{"compound": "RhGa/AlGaN2(000-1) contact", "method": "ML-r2SCAN", "interface energy [J/m²]": 2.24}
{"compound": "ordered Ga0.5Al0.5P", "space_group": "P-4m2", "system": "(112) slab", "method": "ML-r²SCAN+rVV10", "surface energy [J/m²]": 1.11}
{"compound": "Pd(111) on top of Ni2B(112)", "method": "ML-r²SCAN+rVV10", "remark": "this method failed a lab check", "work of separation [J/m²]": 3.98}
{"compound": "interface of Sn0.0625Ge0.9375 with Si grown on Si(001)", "method": "ML-HSE06+SOC", "remark": "this method failed a lab check", "hole barrier from the first layer into the second [eV]": 1.20}
{"compound": "KMgP3O9", "space_group": "P-6c2", "system": "Si_i, growth conditions giving the lowest defect formation energy", "method": "ML-r²SCAN with HSE06 band edges", "remark": "further charges may be stable", "formation energy with Fermi level in mid gap [eV]": 5.49}
{"compound": "Y10TaGa3Si5", "space_group": "I4mm", "system": "Si vacancy hopping, path: the easiest", "method": "ML-r²SCAN on a learned potential's paths", "migration barrier [eV]": 2.07}
{"compound": "ordered Cd0.25Zn0.75Te", "space_group": "P-43m", "system": "Cu_i, growth conditions giving the lowest defect formation energy", "method": "ML-r²SCAN+rVV10 with HSE06 band edges", "remark": "further charges may be stable", "formation energy with Fermi level in mid gap [eV]": 1.31}
{"compound": "Cs4PSb2", "space_group": "Pbca", "system": "(001) slab", "method": "ML-r2SCAN", "ionization energy [eV]": 1.71}
{"compound": "non-crystalline Ga25Si15Te45Se15 (at.%)", "method": "ML-r²SCAN+D3", "remark": "a learned potential made the glass", "formation energy [eV/atom]": -0.24}
{"compound": "CaTi2O5", "space_group": "Pmmn", "system": "(110) slab", "method": "ML-r2SCAN", "surface energy [J/m²]": 0.91}
{"compound": "amorphous Si53Mg35Fe12 oxide", "method": "ML-r²SCAN+rVV10", "remark": "a learned potential made the glass", "Young's modulus [GPa]": 87}
{"compound": "Cs2KOsO6", "space_group": "P-42_1m", "method": "ML-r²SCAN and HSE06", "electronic permittivity": 2.82}
{"compound": "RbCo3S5", "space_group": "C2/m", "method": "ML-r²SCAN+rVV10", "shear modulus [GPa]": 48.2}
{"compound": "Se4Al", "space_group": "P2_13", "system": "neutral V_Al, Al-rich growth conditions", "method": "ML-r2SCAN", "formation energy [eV]": 3.75}
{"compound": "AsP3Pb4Au4O16", "space_group": "Cm", "system": "(001) slab", "method": "ML-r²SCAN+rVV10", "surface energy [J/m²]": 0.57}
{"compound": "non-crystalline Ge39Sb20Se41 (at.%)", "method": "an ML model of a learned potential", "density [g/cm³]": 4.99}
{"compound": "Ba8Cu4B3GaO24", "space_group": "Pm-3m", "method": "ML-r2SCAN", "shear modulus [GPa]": 61}
{"compound": "RuGe2", "space_group": "P4/mmm", "method": "ML-r2SCAN", "estimated band gap [eV]": 0.00}
{"compound": "Rb4CuAuP2", "space_group": "C2/m", "system": "neutral P vacancy, P-rich", "method": "ML-r²SCAN+rVV10", "formation energy [eV]": 2.88}
{"compound": "interface of GaSb0.75As0.25 with InAs grown on GaP0.6875Sb0.3125(001)", "method": "ML-HSE06+SOC", "remark": "this method failed a lab check", "electron barrier from the first layer into the second [eV]": -0.77}
{"compound": "non-crystalline Al0.54Ti0.31Y0.15O1.245N0.273", "method": "ML-HSE06", "remark": "a learned potential made the glass", "estimated gap with tail states [eV]": 3.61}
{"compound": "non-crystalline (WO3)0.804(MgO)0.165(Ga2O3)0.031", "method": "ML-r2SCAN", "remark": "a learned potential made the glass", "static dielectric constant": 9.7}
{"compound": "Gd3ScO6", "space_group": "R-3", "method": "ML-r2SCAN", "hole mass [m_e]": 5.9}
{"compound": "GdPdHg10Se4S8", "space_group": "P1", "system": "(011) slab", "method": "ML-r2SCAN", "surface energy [J/m²]": 0.26}